These calculated values have been blurred a little, so none is exact.

The approximate PBE0 prediction for the (0/2-) transition level above the valence band of Ca on Zr's site next to Hf on Zr's site in monoclinic ZrO2 (P21/c) (remark: the host may rearrange around Ca_Zr–Hf_Zr(0)) is 1.18 eV.
In approximate PBE0, the (3+/2+) triple donor level above the valence band associated with a N dopant on an O site next to a Hf dopant on a Si site in alpha-quartz silica (No. 154) (remark: Hf_Si–N_O(+3) may not be converged) is 0.7 eV.
What does approximate HSE06 give for the (+/0) donor level above the valence band of a Cd dopant on a Ga site next to a Cd dopant on a Ga site in wurtzite gallium nitride? about 0.45 eV.
Within approximate r2SCAN, the (+/0) donor level above the valence band for a Hf dopant on a Zr site next to a Cl dopant on an O site in monoclinic zirconia comes to about 3.9 eV.
As for N on O's site next to N on O's site in alpha-quartz SiO2 (P3221) (remark: the host may rearrange around N_O–N_O(0); N_O–N_O(0) may not be converged), the acceptor ionization energy (0/-) with approximate r2SCAN comes out at 3.2 eV.
According to approximate HSE06, the (5+/3+) transition level above the valence band for Hf on Ga's site next to S on O's site in beta-Ga2O3 (C2/m) (remark: Hf_Ga–S_O(+5) may not be converged; the host may rearrange around Hf_Ga–S_O(+5)) equals about 0.6 eV.
Density functional theory with approximate HSE06 puts the acceptor ionization energy (0/-) for Ga on Zr's site in monoclinic ZrO2 (P21/c) at about 0.58 eV.
If you need the (-/2-) double acceptor level above the valence band for O vacancy in monoclinic ZrO2 (P21/c) (remark: at or just beyond a band edge in HSE06), approximate r2SCAN gives about 3.67 eV.
For the acceptor ionization energy (0/-) for an O vacancy defect next to an Al dopant on a La site in hexagonal lanthanum oxide (No. 164), the approximate HSE06 value is about 4.36 eV.
Applied to a Si dopant on a Zr site next to a Nb dopant on a Zr site in baddeleyite (zirconia) (remark: some electrons of Nb_Zr–Si_Zr(-2) may be the host's own), approximate r2SCAN gives the (-/2-) double acceptor level above the valence band as about 4.19 eV.
At the approximate HSE06 level, the (+/0) donor level above the valence band for an O dopant on a N site next to a C dopant on a N site in wurtzite gallium nitride is 0.3 eV.
Result for a Hf vacancy defect next to a Nb dopant on a Hf site in monoclinic hafnium oxide (remark: Nb_Hf–v_Hf(-4) may not be converged; Nb_Hf–v_Hf(-5) may not be converged; Nb_Hf–v_Hf can rearrange into a lower defect; at or just beyond a band edge in HSE06), approximate PBE0 level, (4-/5-) transition level above the valence band: 5.87 eV.
Note on an O dopant on a N site next to a C dopant on a Si site in beta-silicon nitride: (+/0) donor level above the valence band with approximate HSE06 is about 3.34 eV.
